Estimates for ideal, clean interfaces

[surrogate r²SCAN+rVV10] R32 Ni3Se2(10-11) on Fm-3m NdTe(100): W_sep = 1.3 J/m²
[surrogate r²SCAN+rVV10] I4/mmm TiGa3(112) on Im-3m K(100): W_sep = 0.9 J/m²
[surrogate r²SCAN+rVV10] rhombohedral SrSn2As2(0001) grown on tetragonal zirconia(100) (remark: this method failed a lab check: work of separation): W_sep = 0.5 J/m²
[surrogate r²SCAN+rVV10] tetragonal tantalum dioxide (110) grown on tetragonal thallium tetrafluoroaluminate (001) (remark: this method failed a lab check: work of separation): W_sep = 0.3 J/m²
[surrogate r²SCAN+rVV10] hexagonal yttrium diboride (11-20) grown on rhombohedral Bi2Te2Se(0001) (remark: this method failed a lab check: work of separation): W_sep = 1.3 J/m²
[surrogate r²SCAN+rVV10] P63/mmc Ru(10-10) on P-3m1 Nd2O3(01-11) (remark: this method failed a lab check: work of separation): W_sep = 1.8 J/m²
[surrogate r²SCAN+rVV10] hcp erbium(0001) grown on antiperovskite Ti3InN(100): W_sep = 3 J/m²
[surrogate r²SCAN+rVV10] rock-salt neodymium monosulfide (100) grown on cubic lead telluride (100) (remark: this method failed a lab check: work of separation): W_sep = 0.7 J/m²
[surrogate r²SCAN+rVV10] hexagonal nickel arsenide (10-10) grown on cubic lithium selenide (111) (remark: this method failed a lab check: work of separation): W_sep = 0.4 J/m²
[surrogate r²SCAN+rVV10] I4/mcm Mo5Ge3(110) on P4132 Nb3Al2C(110): W_sep = 4.2 J/m²
[surrogate r²SCAN+rVV10] cubic lanthanum tristannide (110) grown on rhombohedral bismuth(01-12): W_sep = 1 J/m²
[surrogate r²SCAN+rVV10] titanium(0001) in contact with scheelite-structured barium tungstate (001) (remark: this method failed a lab check: a work of adhesion's change between two substrates): W_sep = 2.1 J/m²
[surrogate r²SCAN+rVV10] cubic gallium nitride (111)A grown on hexagonal potassium bismuthide (10-10): W_sep = 1.3 J/m²
[surrogate r²SCAN+rVV10] Ce(001) on WSi2(110) (molybdenum disilicide structure) (remark: this method has passed no lab check, and failed one on pairs that react): W_sep = 3.1 J/m²
[surrogate r²SCAN+rVV10] lead(001) in contact with B-terminated aluminium diboride-structured yttrium diboride (0001) (remark: this method has passed no lab check, and failed one on pairs that react): W_sep = 2.2 J/m²
[surrogate r²SCAN+rVV10] C2/m Ta2Te3(20-1) on P42/mnm CrO2(101): W_sep = 0.6 J/m²
[surrogate r²SCAN+rVV10] hexagonal Pt2B(10-10) grown on TiSi2-type RuAl2(001) (remark: this method failed a lab check: work of separation): W_sep = 3.8 J/m²
[surrogate r²SCAN+rVV10] rhombohedral copper aluminum oxide (01-12) grown on orthorhombic lead zirconate (011): W_sep = 0.9 J/m²
[surrogate r²SCAN+rVV10] Fm-3m Co2FeAl(110) on P63/mmc Zn(0001): W_sep = 2.5 J/m²
[surrogate r²SCAN+rVV10] cubic zirconia(111) grown on orthorhombic calcium sulfate (001): W_sep = 0.8 J/m²
[surrogate r²SCAN+rVV10] vanadium(110) in contact with cubic perovskite-structured strontium molybdate(IV) (110) (remark: this method has passed no lab check, and failed one on pairs that react): W_sep = 3.5 J/m²
[surrogate r²SCAN+rVV10] P63/mmc Ta3AlC2(0001) on F-43m InP(111)A (remark: this method failed a lab check: work of separation): W_sep = 3.3 J/m²
[surrogate r²SCAN+rVV10] Pm-3m NbIr3(100) on F-43m ZnS(100) (remark: this method failed a lab check: work of separation): W_sep = 2.9 J/m²
[surrogate r²SCAN+rVV10] cubic barium telluride (100) grown on trigonal magnesium iodide (0001): W_sep = 0.2 J/m²
[surrogate r²SCAN+rVV10] tetragonal barium titanate (110) grown on tetragonal zinc cyanamide (110): W_sep = 0.9 J/m²
[surrogate r²SCAN+rVV10] rhombohedral LaCuO2(01-12) grown on loellingite iron diarsenide (101): W_sep = 0.9 J/m²
[surrogate r²SCAN+rVV10] cubic YbHg(110) grown on α-GaGeTe(0001) (remark: this method failed a lab check: work of separation): W_sep = 0.9 J/m²
[surrogate r²SCAN+rVV10] Pm-3m Ti3AlC(100) on Cmcm Zr3AlN(021): W_sep = 3.7 J/m²
[surrogate r²SCAN+rVV10] orthorhombic dimolybdenum carbide (010) grown on orthorhombic gadolinium aluminate (001) (remark: this method failed a lab check: work of separation): W_sep = 2.4 J/m²
[surrogate r²SCAN+rVV10] hexagonal ruthenium(10-11) grown on monoclinic bismuth dioxide (100) (remark: this method failed a lab check: work of separation): W_sep = 1.8 J/m²
[surrogate r²SCAN+rVV10] bcc vanadium(111) grown on δ-NbN(100): W_sep = 4.3 J/m²
[surrogate r²SCAN+rVV10] trigonal erbium oxyselenide (0001) grown on tetragonal zirconia(101): W_sep = 2.3 J/m²